Machine-learning estimates for materials that may not exist (not simulated directly):

We ran ML-r2SCAN+rVV10 with HSE06 band edges on Fm$\bar{3}$m LiCl(100) on a P4/nmm Ca$_{2}$SSe(001) substrate, coincidence cell 2 and found that its VBO (LiCl − Ca$_{2}$SSe) is -2.73 eV.

We ran ML-r²SCAN on CsC2N7O6 (space group Pmmn) (at 300 K) and found that its isotopically pure lattice thermal conductivity is 0.98 W/m-K.

When P$\bar{6}$2m Yb$_{3}$Si$_{5}$(10$\bar{1}$0) grown on P6$_{3}$/m Sr$_{3}$GaN$_{3}$(0001) is calculated with ML-r2SCAN+rVV10 (remark: this method failed a lab check), the separation work is 1.71 J/m2.

We ran ML-HSE06 with spin-orbit coupling where it matters, averaged at 300 K, over all directions on Tl$_{3}$Cs$_{2}$B$_{6}$PS$_{13}$ (space group P$\bar{1}$) and found that its average effective mass of holes with the HSE06 hybrid functional is 2.80 m_e.

We ran ML-r²SCAN on Er2NbP7H2O24 (space group P-1) and found that its E$_{f}$ is -2.61 eV/atom.

We ran ML-r²SCAN on Sb5Re2C7 (space group Cmmm) and found that its E$_{f}$ is 0.26 eV/atom.

We ran ML-r²SCAN on the (11$\bar{3}$) surface of CuSr$_{3}$N$_{2}$ (space group C2/c) and found that its DFT-r2SCAN OH adsorption energy is -2.44 eV.

We ran ML-r²SCAN on the (110) surface of RuMg$_{4}$Y (space group Cmmm) and found that its work function Φ is 3.33 eV.

We ran ML-r²SCAN on Cu$_{4}$CoYb (space group F$\bar{4}$3m) and found that its plasma frequency is 3.12 eV.

When monolayer MoSSe (Se side down) on Tl(10-10) is calculated with ML-r2SCAN+rVV10, the ideal work of separation (unrelaxed) is 0.41 J/m2.

We ran ML-r2SCAN+rVV10 on ordered Cs$_{0.5}$K$_{0.5}$ScSi$_{0.5}$Ge$_{0.5}$Se$_{4}$ (space group P2$_{1}$/m) and found that its estimated energy band gap is 1.58 eV.

When a β-(Al$_{x}$Ga$_{1-x}$)$_{2}$O$_{3}$ (x = 0.625)/β-(In$_{x}$Ga$_{1-x}$)$_{2}$O$_{3}$ (x = 0.125) heterostructure grown on β-Al$_{0.75}$In$_{0.5}$Ga$_{0.75}$O$_{3}$($\bar{2}$01) is calculated with an ML model of a dielectric-dependent hybrid + spin-orbit coupling (remark: this method failed a lab check), the CBO (β-In$_{0.25}$Ga$_{1.75}$O$_{3}$ − β-Al$_{1.25}$Ga$_{0.75}$O$_{3}$) is -0.97 eV.